Output of a DFT surrogate for possibly hypothetical materials

potassium vanadium trioxide (KVO₃) [Pbcm]
functional: ML-r2SCAN
vibrational Helmholtz free energy at 100 K: 62.2 meV/atom

Na2CdGeS4 [Cm]
functional: ML-r2SCAN
vibrational Helmholtz free energy at 100 K: 30.1 meV/atom

Sn₂MnAs₃ [Cc]
functional: ML-r2SCAN+rVV10
vibrational Helmholtz free energy at 100 K: 20.1 meV/atom

AlKSe₂ [R-3m]
functional: ML-r2SCAN+rVV10
vibrational Helmholtz free energy at 100 K: 25.5 meV/atom

Mn₂Rb₂OSe₂ [I4/mmm]
functional: ML-r2SCAN
vibrational Helmholtz free energy at 100 K: 21.6 meV/atom

ZnZr₆CaO₁₂ [P6₃/mmc]
functional: ML-r2SCAN
vibrational Helmholtz free energy at 100 K: 59.6 meV/atom

DyHo3Sb3AsSe16 [C2/m]
functional: ML-r2SCAN+rVV10
vibrational Helmholtz free energy at 100 K: 16.4 meV/atom

Ba2YPd3O7 [Pmmm]
functional: ML-r2SCAN
vibrational Helmholtz free energy at 100 K: 48.9 meV/atom

Na6MgCl8 [Fm-3m]
functional: ML-r2SCAN+rVV10
vibrational Helmholtz free energy at 100 K: 25.6 meV/atom

Al₂Ca₃As₄ [Pnnm]
functional: ML-r2SCAN+rVV10
vibrational Helmholtz free energy at 100 K: 31.4 meV/atom

Hf₃ScN₄ [I4/mmm]
functional: ML-r2SCAN
vibrational Helmholtz free energy at 100 K: 61.0 meV/atom

Pb₂Nd₂O₇ [Fd-3m]
functional: ML-r2SCAN
vibrational Helmholtz free energy at 100 K: 51.3 meV/atom

PdYSb [Pnma]
functional: ML-r2SCAN
vibrational Helmholtz free energy at 100 K: 16.0 meV/atom

dysprosium hexacyanocobaltate(III) (DyCo(CN)₆) [P6₃/mmc]
functional: ML-r2SCAN
vibrational Helmholtz free energy at 100 K: 108.0 meV/atom

Fe₃CaSi₂B [I4/mmm]
functional: ML-r2SCAN
vibrational Helmholtz free energy at 100 K: 51.4 meV/atom

MnGeTe2 [Pm]
functional: ML-r2SCAN+rVV10
vibrational Helmholtz free energy at 100 K: 12.4 meV/atom